Values estimated by a neural network for known or invented materials.

ML-r2SCAN+rVV10 with HSE06 band edges run on P63/mmc MnTe(0001) on I-42d CuInSe2(103) finished: valence band offset ΔE_v (positive if lower in CuInSe₂) = 0.38 eV
ML-r2SCAN+rVV10 with HSE06 band edges run on InAs(111)A deposited on LiC(112) finished: valence band offset ΔE_v (positive if lower in LiC) = 3.23 eV
ML-r2SCAN+rVV10 with HSE06 band edges run on PtS₂(0001) deposited on CsS(101) finished: valence band offset ΔE_v (positive if lower in CsS) = -0.39 eV
ML-r2SCAN+rVV10 with HSE06 band edges run on YF₃(010) deposited on CaNb₂O₄(100) finished: valence band offset ΔE_v (positive if lower in CaNb₂O₄) = -7.00 eV
ML-r2SCAN+rVV10 with HSE06 band edges run on ScPdSb(110) deposited on Si(110), fit 2 finished: valence band offset ΔE_v (positive if lower in Si) = 0.56 eV
ML-r2SCAN+rVV10 with HSE06 band edges run on Ca₄Sb₂O(001) deposited on ErNiSb(110), fit 2 (remark: 4f levels left out) finished: valence band offset ΔE_v (positive if lower in ErNiSb) = -0.85 eV
ML-r2SCAN+rVV10 with HSE06 band edges run on Sb₂S₃(100) deposited on Rb₂HgO₂(001) finished: valence band offset ΔE_v (positive if lower in Rb₂HgO₂) = -0.96 eV
ML-r2SCAN+rVV10 with HSE06 band edges run on OsP₂(101) deposited on ScF₃(100) finished: valence band offset ΔE_v (positive if lower in ScF₃) = 5.75 eV
ML-r2SCAN+rVV10 with HSE06 band edges run on I-42d CuGaTe2(110) on P3121 Se(10-10) finished: valence band offset ΔE_v (positive if lower in Se) = 0.64 eV
ML-r2SCAN+rVV10 with HSE06 band edges run on GaAs(111)B deposited on BaS(100) finished: valence band offset ΔE_v (positive if lower in BaS) = 1.73 eV
ML-r2SCAN+rVV10 with HSE06 band edges run on BiOCl(001) deposited on ZnO(112̄0) finished: valence band offset ΔE_v (positive if lower in ZnO) = -1.58 eV
ML-r2SCAN+rVV10 with HSE06 band edges run on SrZnO₂(001) deposited on cubic SrZrO₃(110), fit 2 finished: valence band offset ΔE_v (positive if lower in SrZrO₃) = 0.39 eV
ML-r2SCAN+rVV10 with HSE06 band edges run on Ibam SiS2(110) on I4/mmm Sr2TiO4(001) finished: valence band offset ΔE_v (positive if lower in Sr₂TiO₄) = -1.98 eV
ML-r2SCAN+rVV10 with HSE06 band edges run on Pnma GeS(001) on P63mc CuI(0001)A finished: valence band offset ΔE_v (positive if lower in CuI) = -0.19 eV
ML-r2SCAN+rVV10 with HSE06 band edges run on CuAlS₂(110) deposited on CaB₂O₄(001) finished: valence band offset ΔE_v (positive if lower in CaB₂O₄) = 2.84 eV
ML-r2SCAN+rVV10 with HSE06 band edges run on Fm-3m Xe(100) on P63/mmc WSe2(0001) finished: valence band offset ΔE_v (positive if lower in WSe₂) = -3.01 eV
ML-r2SCAN+rVV10 with HSE06 band edges run on I41/a SrWO4(001) on Immm LiC(011) finished: valence band offset ΔE_v (positive if lower in LiC) = -1.67 eV
ML-r2SCAN+rVV10 with HSE06 band edges run on GaAs(110) deposited on CuBSe₂(110) finished: valence band offset ΔE_v (positive if lower in CuBSe₂) = 0.29 eV
ML-r2SCAN+rVV10 with HSE06 band edges run on RbErS₂(0001) deposited on BiOF(001) (remark: 4f levels left out) finished: valence band offset ΔE_v (positive if lower in BiOF) = 3.99 eV
ML-r2SCAN+rVV10 with HSE06 band edges run on NdOBr(001) deposited on MgH₂(100), fit 3 (remark: 4f levels left out) finished: valence band offset ΔE_v (positive if lower in MgH₂) = -0.53 eV
ML-r2SCAN+rVV10 with HSE06 band edges run on cubic CdSe(110) deposited on AlGaN₂(100) [wurtzite (11-20)] finished: valence band offset ΔE_v (positive if lower in AlGaN₂) = 0.91 eV
ML-r2SCAN+rVV10 with HSE06 band edges run on ZrSe₃(001) deposited on Ho₂O₂Se(0001) (remark: 4f levels left out) finished: valence band offset ΔE_v (positive if lower in Ho₂O₂Se) = -0.71 eV
ML-r2SCAN+rVV10 with HSE06 band edges run on Cmc21 Si2N2O(110) on Fm-3m BaSe(100) finished: valence band offset ΔE_v (positive if lower in BaSe) = -1.24 eV
ML-r2SCAN+rVV10 with HSE06 band edges run on TlInSe₂(100) deposited on SrCd₂As₂(0001) (P3̄m1) finished: valence band offset ΔE_v (positive if lower in SrCd₂As₂) = -1.15 eV